Surrogate-model predictions

Formula & Symmetry & System & Functional & Remark & Result \\
\hline
zinc-blende GaAs & F-43m & F on As's site next to Si on As's site & ML-DFT-HSE06 & - & complex binding energy (Fermi energy at the valence band edge, positive = bound) 0.65 eV \\
2H-WS$_2$ & - & defect pair of a Mn interstitial and a Mn interstitial & estimated DFT-HSE06 & - & complex binding energy (neutral pair from neutral constituents, positive = bound) 0.85 eV \\
α-quartz SiO$_2$ & - & defect pair of O-site Br and a H interstitial & ML-predicted DFT-HSE06 & shallow levels aren't counted & charge-state transition level (2+/0) referenced to the VBM 3.31 eV \\
cubic In$_2$O$_3$ & - & defect pair of In-site Ba and In-site Ca & ML-estimated DFT-HSE06 & - & complex binding energy (neutral pair from neutral constituents, positive = bound) 0.83 eV \\
hexagonal GaN & - & defect pair of Ga-site Ge and Ga-site Nb & ML-DFT-HSE06 & - & complex binding energy (($\mathrm{Ge_{Ga}}$-$\mathrm{Nb_{Ga}}$)$^{3+}$ formed from $\mathrm{Ge_{Ga}}^{+}$ + $\mathrm{Nb_{Ga}}^{2+}$, positive = bound) -0.88 eV \\
ZrO2 & P42/nmc & Sn migration by the interstitial mechanism, tetragonal, charge 0 & surrogate DFT-r2SCAN & - & migration barrier 1.34 eV \\
zircon-type HfSiO$_4$ & - & O-vacancy-assisted migration of O-site As, charge state +1 & ML-DFT-r2SCAN & - & migration barrier 2.73 eV \\
bixbyite Sc$_2$O$_3$ & - & defect pair of Sc-site Hf and O-site S & surrogate DFT-HSE06 & - & complex binding energy (neutral pair from neutral constituents, positive = bound) 0.38 eV \\
diamond cubic Si & Fd-3m & Pd on Si's site next to interstitial Cu & estimated DFT-HSE06 & - & complex binding energy (($\mathrm{Pd_{Si}}$-$\mathrm{Cu_{i}}$)$^{0}$ formed from $\mathrm{Pd_{Si}}^{-}$ + $\mathrm{Cu_{i}}^{+}$, positive = bound) 0.87 eV \\
molybdenite (MoS$_2$) & P6$_3$/mmc, No. 194 & defect pair of a C interstitial and a F interstitial & ML-predicted DFT-HSE06 & - & complex binding energy (($\mathrm{C_{i}}$-$\mathrm{F_{i}}$)$^{+}$ formed from $\mathrm{C_{i}}^{2+}$ + $\mathrm{F_{i}}^{-}$, positive = bound) 1.51 eV \\
rhombohedral LaAlO3 & R-3c & F on O's site next to Na on La's site & estimated DFT-HSE06 & shallow levels aren't counted & charge-state transition level (0/-) referenced to the VBM 0.38 eV \\
4H-SiC & - & Si-vacancy-assisted migration of Si-site In, charge state -1 & surrogate DFT-r2SCAN & - & migration barrier 4.43 eV \\